{"compound": "Be3O2(BO3)", "space_group": "Pbam", "method": "ML-r2SCAN+U", "elastic stiffness constant C11 [GPa]": 325}
{"compound": "Rb2CdBr4", "space_group": "I4/mmm", "system": "Cd on Rb's site, in the growth that favours it most", "method": "ML-r2SCAN+rVV10 with HSE06 band edges", "remark": "further charges may be stable", "defect formation energy at the valence band maximum (q = +1) [eV]": -1.3}
{"compound": "BeSiP2", "space_group": "I-42d", "system": "(001) face", "method": "ML-r2SCAN", "estimated surface gap [eV]": 0.8}
{"compound": "amorphous In-Nb-La-O-N (cation ratio In:Nb:La = 52:26:22, N/(N+O) = 0.95)", "method": "ML-r2SCAN with HSE06's shift", "remark": "a learned potential made the glass; this method failed a lab check", "n (λ = 633 nm)": 2.34}
{"compound": "Sr3In2(PO4)4", "space_group": "P21/c", "method": "ML-r2SCAN+SOC", "CB spin-splitting coefficient α [eV Å]": 0.000}
{"compound": "MoMnCuC", "space_group": "P63mc", "method": "ML-r2SCAN", "mass per unit volume [g/cc]": 8.0}
{"compound": "ZrVCuBiO6", "space_group": "Cm", "method": "ML-HSE06, on the structure from r2SCAN+U, of the electrons alone, at long wavelengths", "optical refractive index": 2.3}
{"compound": "ThTl5SeI4Br2F", "space_group": "C2", "method": "ML-r2SCAN+rVV10 shifted to the HSE06 gap", "n(0)": 2.3}